LaSc₄Ge₅ (P4/mmm); ML-DFT (r2SCAN); daylight transmission at 10 nm thickness: 26 %
K₃Pt₄Pb₄ (I4̄3m); ML-DFT (r2SCAN); daylight transmission at 10 nm thickness: 35 %
V₄Ag₅Te₂S₉ (P6̄m2); ML-DFT (r2SCAN); daylight transmission at 10 nm thickness: 38 %
Ag₂ZnSbS₄ (I4̄2m); ML-DFT (r2SCAN); daylight transmission at 10 nm thickness: 65 %
Mn4Ga5GeIr2Pt2 (Pnma); ML-DFT (r2SCAN); daylight transmission at 10 nm thickness: 26 %
Ca₃Y₃ZrIn₉Ru₅ (Pmmm); ML-DFT (r2SCAN); daylight transmission at 10 nm thickness: 25 %
In₂PdZn₂ (I4̄); ML-DFT (r2SCAN); daylight transmission at 10 nm thickness: 18 %
Sr14SiGe7Pt18 (Fdd2); ML-DFT (r2SCAN); daylight transmission at 10 nm thickness: 35 %